Approximate values: calculated results with some random noise added.

This section concerns the indium–vacancy pair moving on the iridium sublattice in fcc iridium (Fm-3m), whose solute-vacancy binding energy (positive if they attract) in approximate r2SCAN meta-GGA is 0.36 eV.
Density functional theory with approximate r2SCAN meta-GGA puts the solute-vacancy binding energy (positive if they attract) for the tin–vacancy pair moving on the niobium sublattice in bcc columbium (Im-3m) at about 0.45 eV.
The solute-vacancy binding energy (positive if they attract) obtained with approximate r2SCAN meta-GGA for the silicon–vacancy pair moving on the silver sublattice in fcc metallic silver (Fm-3m) is about 0.1 eV.
Entry for the molybdenum–vacancy pair moving on the copper sublattice in fcc copper (Fm-3m): approximate r2SCAN meta-GGA solute-vacancy binding energy (positive if they attract) = -0.01 eV.
The predicted solute-vacancy binding energy (positive if they attract) for the tin–vacancy pair moving on the tantalum sublattice in bcc elemental tantalum (Im-3m), using approximate r2SCAN meta-GGA, is about 0.39 eV.
[approximate r2SCAN meta-GGA] The solute-vacancy binding energy (positive if they attract) for the aluminum–vacancy pair moving on the tungsten sublattice in bcc wolfram (Im-3m) is about 0.23 eV.
Approximate r2SCAN meta-GGA predicts the solute-vacancy binding energy (positive if they attract) for the tungsten–vacancy pair moving on the silver sublattice in fcc metallic silver (Fm-3m) (remark: The lowest form has the vacancy as far from the guest as the definition allows, so they may repel, and be kept together only by the definition) to be 0.08 eV.
If you need the solute-vacancy binding energy (positive if they attract) for Sn migration by the vacancy mechanism in Au (Fm-3m, fcc, on Au's site, paired with a vacancy of Au), approximate r2SCAN meta-GGA gives about 0.24 eV.
In approximate r2SCAN meta-GGA, the solute-vacancy binding energy (positive if they attract) associated with the magnesium–vacancy pair moving on the nickel sublattice in fcc nickel (Fm-3m) is 0.16 eV.
Density functional theory with approximate r2SCAN meta-GGA puts the solute-vacancy binding energy (positive if they attract) for the vanadium–vacancy pair moving on the gold sublattice in fcc gold (Fm-3m) at 0.08 eV.
The entry for the niobium–vacancy pair moving on the tantalum sublattice in bcc elemental tantalum (Im-3m) records the approximate r2SCAN meta-GGA solute-vacancy binding energy (positive if they attract) as 0.00 eV.
